Machine-learning estimates, not calculations

compound; functional; remark; work of separation per unit area [J/m2]
P2_1/c MoO2(100)/Cmcm Hf3AlN(001) interface; surrogate r2SCAN+rVV10; -; 2.79
P4/mmm MnPt(101)/P6_3/mmc Ti3AlC2(0001) interface; surrogate r2SCAN+rVV10; -; 4.25
Fm-3m Pb(110)/C2/m Pt3Si(11-1) interface; surrogate r2SCAN+rVV10; -; 2.11
P6/mmm NdGa2(10-11)/P4/nmm SnO(001) interface; surrogate r2SCAN+rVV10; this method failed a lab check: work of separation; 0.78